Task: estimate the ML-r²SCAN+rVV10 result for tetragonal PbTiO3(100) grown on cubic Li2S(111) (remark: this method failed a lab check).
Answer: work of separation per unit area 1.08 J m-2

Task: estimate the ML-r²SCAN+rVV10 result for cubic HfC(100) grown on cubic LaRu2(111) (remark: this method failed a lab check).
Answer: work of separation per unit area 2.42 J m-2

Q: What does ML-r²SCAN+rVV10 give for P212121 BeO2H2(001) on Fm-3m CsF(100) (remark: this method failed a lab check)?
A: The work of separation per unit area is 0.57 J m-2.

Q: What does ML-r²SCAN+rVV10 give for TiSi2(010) [Fddd] grown on B2 PrHg(111) (remark: this method failed a lab check)?
A: The work of separation per unit area is 2.34 J m-2.